| compound | method | remark | electron barrier [eV] |
|---|---|---|---|
| VCoSi on GaSb(110) | ML-r2SCAN with HSE06 band edges | this method failed a lab check | 0.30 |
| CrSi on 6H-SiC(0001) | ML-r2SCAN with HSE06 band edges | this method failed a lab check | 1.07 |
| PtGe on diamond(111) | ML-r2SCAN with HSE06 band edges | this method failed a lab check | 4.38 |
| TiCu2Al on O-terminated diamond(110) | ML-r2SCAN with HSE06 band edges | this method failed a lab check | 3.33 |
| Sc5Si3 on 3C-SiC(100) | ML-r2SCAN with HSE06 band edges | this method failed a lab check | 0.25 |
| Ag3Sb on GaN(000-1) | ML-r2SCAN with HSE06 band edges | this method failed a lab check | 2.21 |
| Mo3Si on β-Ga2O3(100) | ML-r2SCAN with HSE06 band edges | this method failed a lab check | 0.36 |
| OsO2 on SiGe(100) | ML-r2SCAN with HSE06 band edges | this method failed a lab check | 0.67 |
| YPb2 on CdS(0001) | ML-r2SCAN with HSE06 band edges | this method failed a lab check | -0.35 |
| TiAl on 6H-SiC(0001) | ML-r2SCAN with HSE06 band edges | this method failed a lab check | 0.67 |
| Hf4CuSi4 on Si(100) | ML-r2SCAN with HSE06 band edges | this method failed a lab check | 0.31 |
| Pt2Te3 on SiGe(100) | ML-r2SCAN with HSE06 band edges | this method failed a lab check | 0.79 |